# Approximate values from a learned model

formula; symmetry; functional; remark; predicted energy band gap [eV]
ordered PbSi0.75Ge0.25O3; I4mm, tetragonal; ML-DD-r2SCANH with spin-orbit coupling; -; 4.56
NbTe3P3PbO14; Cm, monoclinic; ML-HSE06 hybrid DFT; -; 3.93
Tl6ZnNiI10; P-1; ML-HSE06 hybrid DFT; -; 2.07
Na3AlTe3; P21/c, monoclinic; ML-HSE06 hybrid DFT; -; 3.03
Li2DySe; F-43m; ML-HSE06 with spin-orbit coupling; 4f levels left out; 0.00
Er2CoSi2; C2/m, monoclinic; ML-HSE06 hybrid DFT; 4f levels left out; 0.00
Ag2ThF6; P42/mbc, tetragonal; ML-HSE06 hybrid DFT; -; 4.22
LaZn2Th2F15; P2/c; ML-PBE0; -; 9.04
CsCaCrH6; P3m1, trigonal; ML-HSE06 hybrid DFT; -; 4.54
CaGeSiO5; C2/c, monoclinic; ML-HSE06 hybrid DFT; -; 5.74
C6H7NO2S; Pc, monoclinic; ML-HSE06 hybrid DFT; -; 4.90
In2GeS; I-42d, tetragonal; an ML model of an optimally tuned hybrid with spin-orbit coupling; -; 0.60
Cs3NaScGe2Cl11; P-1, triclinic; ML-HSEsol; -; 3.99
ordered Rb2Ge0.5Si0.5Se3; P1, triclinic; ML-DD-RSH-CAM with spin-orbit coupling; -; 3.94
K4Cd4Se4I3F; I-4, tetragonal; ML-DD-r2SCANH with spin-orbit coupling; -; 3.54
Ag2Te3S4; C2/c, monoclinic; ML-HSE06 hybrid DFT; -; 0.72